Rough figures, taken from calculations and perturbed at random

Crystal & Space group & Case & Theory & Remark & Result \\
\hline
o-HfO2 & Pca21 & strontium in place of one hafnium atom beside magnesium replacing a hafnium atom & approximate HSE06 & the host may rearrange around Mg_Hf–Sr_Hf(-2) & ε(-2/-4) above the valence band maximum 2.26 eV \\
diamond cubic Si & Fd-3m & complex of Se substituting for Si and a Sn_Si substitution & approximate HSE06 & - & +1/0 charge-state transition energy above the VBM 1.38 eV \\